Machine-learning estimates, not calculations

Task: estimate the ML-estimated HSE06 hybrid DFT result for Sc on Zr's site next to Ta on Hf's site in HfZrO4 [Pc] (an ordered alloy) (remark: shallow levels aren't counted).
Answer: E(0/+) - E<sub>VBM</sub> 0.56 eV

Task: estimate the estimated r2SCAN meta-GGA result for Al<sub>i</sub> diffusion in hexagonal BN (q=-1).
Answer: migration barrier 0.38 eV

Q: What does ML-HSE06 hybrid DFT give for Ga on Al's site next to interstitial Fe in theta-Al2O3 [C2/m]?
A: The pairing energy (> 0 is attractive) for E<sub>F</sub> = E<sub>v</sub> + E<sub>g</sub>/2 is 0.01 eV.

Task: estimate the ML-r2SCAN meta-GGA result for vacancy-mediated H diffusion on the Ta sublattice in WC-type TaN.
Answer: migration barrier 2.7 eV

Task: estimate the surrogate HSE06 hybrid DFT result for the Si<sub>N</sub>-S<sub>N</sub> complex in β-Si<sub>3</sub>N<sub>4</sub>.
Answer: pairing energy (> 0 is attractive) for n-type limit, E<sub>F</sub> = E<sub>c</sub> -0.12 eV

Q: What does estimated HSE06 hybrid DFT give for the Zn<sub>i</sub>-Ti<sub>Zn</sub> complex in wurtzite ZnO [P6<sub>3</sub>mc] (remark: shallow levels aren't counted)?
A: The E<sub>CBM</sub> - E(3+/4+) is 1.11 eV.

Task: estimate the ML-r2SCAN meta-GGA result for S migration by the interstitial mechanism in LaAlO3 [R-3c] (rhombohedral, charge -2).
Answer: migration barrier 1.29 eV

Q: What does ML-predicted HSE06 hybrid DFT give for the Lu<sub>Zr</sub>-Ca<sub>Zr</sub> complex in baddeleyite (ZrO<sub>2</sub>)?
A: The pairing energy (> 0 is attractive) for E<sub>F</sub> = E<sub>v</sub> + E<sub>g</sub>/2 is -0.31 eV.

Task: estimate the ML-predicted r2SCAN meta-GGA result for vacancy-mediated Se diffusion on the N sublattice in wurtzite GaN (q=0).
Answer: migration barrier 4.49 eV

Q: What does estimated HSE06 hybrid DFT give for the Cu<sub>Ga</sub>-Ag<sub>Ga</sub> complex in zinc blende GaAs?
A: The pairing energy (> 0 is attractive) for E<sub>F</sub> = E<sub>v</sub> + E<sub>g</sub>/2 is -0.25 eV.

Q: What does estimated HSE06 hybrid DFT give for the Vac<sub>Zn</sub>-Ge<sub>Zn</sub> complex in zinc blende ZnSe [F-43m]?
A: The pairing energy (> 0 is attractive) for (Ge<sub>Zn</sub>-Vac<sub>Zn</sub>)<sup>2-</sup> from Ge<sub>Zn</sub><sup>0</sup> + Vac<sub>Zn</sub><sup>2-</sup> is 0.29 eV.

Q: What does surrogate HSE06 hybrid DFT give for the Te<sub>Se</sub>-Sn<sub>W</sub> complex in 2H-WSe<sub>2</sub> [P6<sub>3</sub>/mmc]?
A: The pairing energy (> 0 is attractive) for n-type limit, E<sub>F</sub> = E<sub>c</sub> is -0.07 eV.

Q: What does estimated HSE06 hybrid DFT give for the N<sub>i</sub>-Na<sub>Ti</sub> complex in tetragonal SrTiO<sub>3</sub> [I4/mcm]?
A: The pairing energy (> 0 is attractive) for E<sub>F</sub> = E<sub>v</sub> + E<sub>g</sub>/2 is 0.54 eV.

Q: What does ML-HSE06 hybrid DFT give for the Li<sub>i</sub>-Ga<sub>N</sub> complex in wurtzite AlN?
A: The pairing energy (> 0 is attractive) for p-type limit, E<sub>F</sub> = E<sub>v</sub> is -1.26 eV.

Task: estimate the surrogate HSE06 hybrid DFT result for the C<sub>La</sub>-B<sub>La</sub> complex in hexagonal La<sub>2</sub>O<sub>3</sub> [P-3m1] (remark: shallow levels aren't counted).
Answer: E(4+/5+) - E<sub>VBM</sub> 0.19 eV

Task: estimate the estimated r2SCAN meta-GGA result for Co migration by the vacancy mechanism in SiC [P63mc] (4H, on C's site, paired with a vacancy of C, charge +1).
Answer: migration barrier 5.2 eV

Task: estimate the ML-estimated HSE06 hybrid DFT result for the N<sub>O</sub>-Hf<sub>Ti</sub> complex in rutile TiO<sub>2</sub> [P4<sub>2</sub>/mnm].
Answer: pairing energy (> 0 is attractive) for (Hf<sub>Ti</sub>-N<sub>O</sub>)<sup>5+</sup> from Hf<sub>Ti</sub><sup>0</sup> + N<sub>O</sub><sup>5+</sup> -0.06 eV

Q: What does ML-estimated HSE06 hybrid DFT give for the P<sub>Ge</sub>-N<sub>Ge</sub> complex in diamond-cubic Ge [Fd-3m]?
A: The pairing energy (> 0 is attractive) for E<sub>F</sub> = E<sub>v</sub> + E<sub>g</sub>/2 is 1.1 eV.

Task: estimate the ML-HSE06 hybrid DFT result for a vacancy of Hf next to interstitial Na in monoclinic HfO2 [P21/c] (remark: shallow levels aren't counted).
Answer: E(+/2+) - E<sub>VBM</sub> 0.31 eV

Task: estimate the ML-predicted HSE06 hybrid DFT result for the Zn<sub>In</sub>-O<sub>As</sub> complex in CuAu-I ordered In<sub>0.5</sub>Ga<sub>0.5</sub>As [P-4m2] (alloy in an ordered configuration).
Answer: pairing energy (> 0 is attractive) for neutral defects 1.1 eV

Task: estimate the ML-estimated HSE06 hybrid DFT result for the Sc<sub>Al</sub>-Na<sub>Al</sub> complex in zinc blende AlAs.
Answer: pairing energy (> 0 is attractive) for E<sub>F</sub> = E<sub>v</sub> + E<sub>g</sub>/2 0.01 eV

Task: estimate the ML-HSE06 hybrid DFT result for the Na<sub>i</sub>-Pt<sub>Ge</sub> complex in zinc blende Si<sub>0.5</sub>Ge<sub>0.5</sub> (alloy in an ordered configuration) (remark: shallow levels aren't counted).
Answer: E(0/+) - E<sub>VBM</sub> 0.36 eV

Task: estimate the ML-estimated HSE06 hybrid DFT result for the Hf<sub>Y</sub>-Cd<sub>Y</sub> complex in cubic Y<sub>2</sub>O<sub>3</sub>.
Answer: pairing energy (> 0 is attractive) for (Cd<sub>Y</sub>-Hf<sub>Y</sub>)<sup>0</sup> from Cd<sub>Y</sub><sup>-</sup> + Hf<sub>Y</sub><sup>+</sup> 0.45 eV

Task: estimate the ML-estimated HSE06 hybrid DFT result for the P<sub>O</sub>-Hf<sub>Sn</sub> complex in rutile SnO<sub>2</sub>.
Answer: pairing energy (> 0 is attractive) for (Hf<sub>Sn</sub>-P<sub>O</sub>)<sup>+</sup> from Hf<sub>Sn</sub><sup>0</sup> + P<sub>O</sub><sup>+</sup> 0.17 eV